A fitted model's guesses for materials that may not exist (not simulated directly):

crystal  space group  functional  plasma energy [eV]
Ca₂LaAs₆Pd₂₁  Pmn2₁  ML-r2SCAN meta-GGA  2.36
YRu₃B₂  P6₄22  ML-r2SCAN meta-GGA  3.20